{"compound": "Ta0.84Ba0.16O2.26 glass", "method": "ML-DFT (r2SCAN)", "remark": "a learned potential made the glass", "static dielectric constant ε0": 18.0}
{"compound": "amorphous Al74Zr19Si7 oxynitride with 40% N", "method": "ML-DFT (r2SCAN)", "remark": "a learned potential made the glass", "static dielectric constant ε0": 12.4}
{"compound": "amorphous Si54B46 oxynitride with 50% N", "method": "ML-DFT (r2SCAN)", "remark": "a learned potential made the glass", "static dielectric constant ε0": 5.14}
{"compound": "amorphous B43Si36Ti21 oxide", "method": "ML-DFT (r2SCAN)", "remark": "a learned potential made the glass", "static dielectric constant ε0": 5.37}
{"compound": "Ba0.4B0.35Si0.25OxNy glass (N/(N+O) = 0.06)", "method": "ML-DFT (r2SCAN)", "remark": "a learned potential made the glass", "static dielectric constant ε0": 9.6}
{"compound": "amorphous Cr29Si19S30Se22", "method": "ML-DFT (r2SCAN)", "remark": "a learned potential made the glass", "static dielectric constant ε0": 9.4}
{"compound": "amorphous Fe74K26 oxide", "method": "ML-DFT (r2SCAN)", "remark": "a learned potential made the glass", "static dielectric constant ε0": 10.9}
{"compound": "Hf0.78Si0.17Al0.05OxNy glass (N/(N+O) = 0.43)", "method": "ML-DFT (r2SCAN)", "remark": "a learned potential made the glass", "static dielectric constant ε0": 20.0}
{"compound": "WO3-Bi2O3-Y2O3 glass (27.3 mol% Bi2O3 and 6 mol% Y2O3, balance WO3)", "method": "ML-DFT (r2SCAN)", "remark": "a learned potential made the glass", "static dielectric constant ε0": 17.2}
{"compound": "amorphous Ti89Se11 oxide", "method": "ML-DFT (r2SCAN)", "remark": "a learned potential made the glass", "static dielectric constant ε0": 28.9}
{"compound": "In2O3-B2O3-TiO2-Bi2O3 glass (18.2 mol% TiO2, 10 mol% B2O3 and 6.4 mol% Bi2O3, balance In2O3)", "method": "ML-DFT (r2SCAN)", "remark": "a learned potential made the glass", "static dielectric constant ε0": 17.4}
{"compound": "Al0.8Sr0.14Sc0.06OxNy glass (N/(N+O) = 0.2)", "method": "ML-DFT (r2SCAN)", "remark": "a learned potential made the glass", "static dielectric constant ε0": 10.1}